Estimates for ideal, clean interfaces

Formula; Method; Remark; Work of separation [J m⁻²]
YbIn (100)/BaF₂ (111); ML-r²SCAN+rVV10; this method failed a lab check: work of separation; 0.76